Surrogate-model predictions

At the surrogate r2SCAN+rVV10 level, Pnma SrNbO3(010) on Pm-3m ScAl3(100) shows a work of separation of 2.4 J m-2.